Calculated results with some random noise added

[approximate HSE] 4H-carborundum (P6₃mc, hexagonal), B substituting for Si complexed with the Si vacancy (remark: B_Si–v_Si can rearrange into a lower defect; v_Si can rearrange into a lower defect): pair binding energy for (B_Si-V_Si)[2-] from B_Si[-] + V_Si[-] (positive if bound) = -0.47 eV